Estimates, from a fitted model

Typical ML-estimated fundamental band gap of In3SbSe9Sr2Zn: 2.08 electron-volts
Typical ML-estimated fundamental band gap of Cr2GePbSe6: 0.81 electron-volts
Typical ML-estimated fundamental band gap of As2Ce5Cl3S9: 2.51 electron-volts
Typical ML-estimated fundamental band gap of KCu2.99Ag0.01S2: 1.44 electron-volts
Typical ML-estimated fundamental band gap of Na2TiSn0.1Si1.9Se7: 1.46 electron-volts
Typical ML-estimated fundamental band gap of AlSTeTl: 1.27 electron-volts
Typical ML-estimated fundamental band gap of RbTlCl2: 4.69 electron-volts
Typical ML-estimated fundamental band gap of Ba2GeTe2S1.6Se0.4: 1.31 electron-volts
Typical ML-estimated fundamental band gap of AlO6Tm3: 6.02 electron-volts
Typical ML-estimated fundamental band gap of FeN2S2W2: 0.99 electron-volts
Typical ML-estimated fundamental band gap of K0.7Tl0.3NaSe: 2.19 electron-volts
Typical ML-estimated fundamental band gap of NbO4P: 2.43 electron-volts
Typical ML-estimated fundamental band gap of AgGaGe9Se10Te2: 1.42 electron-volts
Typical ML-estimated fundamental band gap of AgS6Sn2Y: 1.41 electron-volts
Typical ML-estimated fundamental band gap of Cu2ZnGe0.96Sn0.04Se4: 1.31 electron-volts
Typical ML-estimated fundamental band gap of Zn0.94Ca0.06O: 3.37 electron-volts